Machine-learning estimates, not calculations

formula	theory	remark	result
P4/mmm FePt(001)/P2/c YTaO4(001) stack	ML-predicted r2SCAN+rVV10	this method failed a lab check: work of separation	work per unit area to separate the interface into two free surfaces 1.8 J m-2
Pm-3m Ti3AlN(100)/Fm-3m YP(100) stack	ML-predicted r2SCAN+rVV10	-	work per unit area to separate the interface into two free surfaces 2.72 J m-2
TiAl(101) on top of TaN-ended TaN(0001) (ε-TaN type)	ML-predicted r2SCAN+rVV10	this method has passed no lab check, and failed one on pairs that react	reversible work per unit area to separate the interface into two free surfaces 3.44 J m-2
P6_3/mmc Mg(10-10)/C2/c SrAl4O7(110) stack	ML-predicted r2SCAN+rVV10	this method failed a lab check: work of separation	work per unit area to separate the interface into two free surfaces 1.32 J m-2
P6/mmm ThNi2(10-10)/P6_3/mmc PtSn(10-10) stack	ML-predicted r2SCAN+rVV10	-	work per unit area to separate the interface into two free surfaces 3.01 J m-2
Re(0001) on top of molybdenum disilicide-type WSi2(001)	ML-predicted r2SCAN+rVV10	this method has passed no lab check, and failed one on pairs that react	reversible work per unit area to separate the interface into two free surfaces 4.67 J m-2
P4/nmm ThOS(001)/C2/m PaOBr3(10-1) stack	ML-predicted r2SCAN+rVV10	-	work per unit area to separate the interface into two free surfaces 0.32 J m-2
P4/mmm NbRu(101)/P2_1/c Co2Al9(001) stack	ML-predicted r2SCAN+rVV10	-	work per unit area to separate the interface into two free surfaces 4.04 J m-2
I4_1md NbAs(101)/Immm Nb3B4(001) stack	ML-predicted r2SCAN+rVV10	-	work per unit area to separate the interface into two free surfaces 3.57 J m-2
Pmn2_1 TaIrTe4(001)/Fd-3m Bi2Ir2O7(111) stack	ML-predicted r2SCAN+rVV10	-	work per unit area to separate the interface into two free surfaces 0.95 J m-2
Fd-3m MgCu2(111)/R-3m PtCoO2(01-12) stack	ML-predicted r2SCAN+rVV10	-	work per unit area to separate the interface into two free surfaces 2.64 J m-2
P6/mmm BaAg5(0001)/Pm-3m YPt3(111) stack	ML-predicted r2SCAN+rVV10	-	work per unit area to separate the interface into two free surfaces 2.5 J m-2
P-3m1 Ta2C(10-10)/Pm-3n V3Ge(100) stack	ML-predicted r2SCAN+rVV10	-	work per unit area to separate the interface into two free surfaces 5.63 J m-2
P6_3/mmc NbSe2(0001)/I4/mmm Bi2O2Se(101) stack	ML-predicted r2SCAN+rVV10	this method failed a lab check: work of separation	work per unit area to separate the interface into two free surfaces 0.46 J m-2
Fm-3m Co2FeSi(110)/Pnma NdRhO3(100) stack	ML-predicted r2SCAN+rVV10	this method failed a lab check: work of separation	work per unit area to separate the interface into two free surfaces 2.94 J m-2
P-3m1 Ta2C(10-10)/Fm-3m NaI(100) stack	ML-predicted r2SCAN+rVV10	this method failed a lab check: work of separation	work per unit area to separate the interface into two free surfaces 0.95 J m-2
Fm-3m Yb(110)/Cmcm Ta3N5(001) stack	ML-predicted r2SCAN+rVV10	this method failed a lab check: work of separation	work per unit area to separate the interface into two free surfaces 2.58 J m-2
Fd-3m ScNi2(110)/Fm-3m Ag(110) stack	ML-predicted r2SCAN+rVV10	-	work per unit area to separate the interface into two free surfaces 3.22 J m-2
I4/mmm Mn2Au(001)/F-43m ZnTe(100) stack	ML-predicted r2SCAN+rVV10	this method failed a lab check: work of separation	work per unit area to separate the interface into two free surfaces 1.41 J m-2
I4/mcm Hf2Ge(101)/P-3m1 Ag2BaS2(10-11) stack	ML-predicted r2SCAN+rVV10	this method failed a lab check: work of separation	work per unit area to separate the interface into two free surfaces 1.6 J m-2
Cmcm YGe3(010) on Pnnm Pd2B(010)	ML-predicted r2SCAN+rVV10	-	work per unit area to separate the interface into two free surfaces 2.92 J m-2
I4/mmm Pt2Si(101)/Pm-3n V3Sn(100) stack	ML-predicted r2SCAN+rVV10	-	work per unit area to separate the interface into two free surfaces 3.37 J m-2
Im-3m W(110)/Fm-3m Th(111) stack	ML-predicted r2SCAN+rVV10	-	work per unit area to separate the interface into two free surfaces 3.82 J m-2
Pm-3m ScRh3(100)/P-4m2 Si3Ge(110) [diamond structure (100)] stack	ML-predicted r2SCAN+rVV10	this method failed a lab check: work of separation	work per unit area to separate the interface into two free surfaces 5.08 J m-2
Fm-3m BaSe(100)/I-42d CuBS2(110) stack	ML-predicted r2SCAN+rVV10	-	work per unit area to separate the interface into two free surfaces 0.47 J m-2
P4/mmm NbIr(100)/Fm-3m Al(111) stack	ML-predicted r2SCAN+rVV10	-	work per unit area to separate the interface into two free surfaces 4.69 J m-2
La(111) on top of Fe2P-type Pd2Si(0001)	ML-predicted r2SCAN+rVV10	this method has passed no lab check, and failed one on pairs that react	reversible work per unit area to separate the interface into two free surfaces 3.05 J m-2
P-62m TaN(11-20) on Fm-3m Pd(100)	ML-predicted r2SCAN+rVV10	-	work per unit area to separate the interface into two free surfaces 2.48 J m-2
Fm-3m HoN(100) on Fm-3m LiBr(100)	ML-predicted r2SCAN+rVV10	-	work per unit area to separate the interface into two free surfaces 0.4 J m-2
P6_3/mmc Mg(0001)/I-42m Cu2WS4(001) stack	ML-predicted r2SCAN+rVV10	this method failed a lab check: work of separation	work per unit area to separate the interface into two free surfaces 0.46 J m-2
Immm V3B4(001)/P6_3/mmc Ru(10-10) stack	ML-predicted r2SCAN+rVV10	-	work per unit area to separate the interface into two free surfaces 5.6 J m-2
P4/mmm CoPt(001) on P-3m1 ZrSe2(0001)	ML-predicted r2SCAN+rVV10	this method failed a lab check: work of separation	work per unit area to separate the interface into two free surfaces 1.43 J m-2